Surrogate-model predictions

ML-HSE06 predicts that a Ta_Hf substitution next to an extra, interstitial Cu atom in monoclinic HfO2 has an association energy for Ta_Hf(0) + Cu_i(+1) → Ta_Hf–Cu_i(+1) of 0.34 eV.